None of the values below was calculated or measured; each is a machine-learned estimate of what the named method would yield. Some random noise has been added.

Density functional theory with estimated r²SCAN+rVV10 puts the work of adhesion (energy per area to part the interface into relaxed surfaces, leaving the impurity where the energy is lower) for Co (0001)/Al-terminated γ-LiAlO2-structured LiAlO2 (101) with an amount of chlorine equivalent to 0.31 ML between film and substrate (remark: this method failed a lab check: a work of adhesion's change between two substrates) at 0.5 J/m^2.
Density functional theory with estimated r²SCAN+rVV10 puts the relaxed work of separation (impurity left on the energetically preferred surface) for the Fe (110)-on-Zr-terminated aluminium diboride-structured ZrB2 (0001) interface carrying 3.8 atoms of silicon per square nanometre (remark: this method has passed no lab check, and failed one on pairs that react) at 4.40 J/m^2.
For the relaxed film-substrate work of separation of Au (111) in contact with Co2Si-structured Ni2Si (210) across an interface containing 4.8 oxygen atoms per square nanometre (remark: this method has passed no lab check, and failed one on pairs that react), estimated r²SCAN+rVV10 yields about 1.5 J/m^2.
According to estimated DFT-r2SCAN, the work of separation (relaxed separated slabs minus the joined interface, per unit area, with the impurity on its preferred side) for the CuAu (101)/Ti-terminated aluminium diboride-structured TiB2 (0001) junction incorporating 11.6 atoms/nm² of carbon (remark: not checked against measurements) equals 1.53 J/m^2.
For reference, the estimated r²SCAN+rVV10 relaxed work of separation for Mo (110) deposited over an amount of oxygen equivalent to 1/2 ML on V-terminated A15-structured V3Si (001) (remark: this method has passed no lab check, and failed one on pairs that react) is about 2.7 J/m^2.
For the work of separation (relaxed, with the impurity staying on whichever surface gives the lower energy) of Cr (110) deposited over 1.2e15 atoms/cm² of carbon on rock salt-structured KCl (110) (remark: this method failed a lab check: a work of adhesion's change between two substrates), estimated r²SCAN+rVV10 yields 0.5 J/m^2.
For reference, the estimated DFT-r2SCAN work of separation (relaxed, with the impurity staying on whichever surface gives the lower energy) for a layer of TiN (001) on a substrate of Ti-terminated 312 MAX-structured Ti3SiC2 (0001) with phosphorus at 0.41 monolayer coverage sandwiched between them (remark: not checked against measurements) is about 0.9 J/m^2.
Property: relaxed separation work (lower of the values for leaving the impurity on the film or on the substrate); system: the RuAl (110)/orthorhombic perovskite-structured SrHfO3 (001) stack with oxygen at 0.19 monolayer coverage between the layers (remark: this method failed a lab check: a work of adhesion's change between two substrates); estimated r²SCAN+rVV10 value: about 1.3 J/m^2.
Within estimated DFT-r2SCAN, the impurity-modified work of separation for the La (111)-on-CrB-structured VB (101) interface carrying 7.9 boron atoms per square nanometre (remark: not checked against measurements) comes to 3.3 J/m^2.
